## amorphous La53Ba28Nb19 oxide
ML-r²SCAN+rVV10 results
remark: a learned potential made the glass
mean cationic coordination number ⟨CN⟩: 6.36